Surrogate-model predictions

Compound  Theory  Remark  Work of separation per unit area [J m-2]
InAs(100)/ZnRh2O4(100) interface  estimated r²SCAN+rVV10  -  2.47
LaOF(101)/rhombohedral MoS2(0001) interface  estimated r²SCAN+rVV10  -  0.4
Nb2GaC(0001)/Ir3Si(101) interface  estimated r²SCAN+rVV10  -  6.26
VTc(110)/Ge2Sb2Te5(0001) interface  estimated r²SCAN+rVV10  this method failed a lab check: work of separation  1.88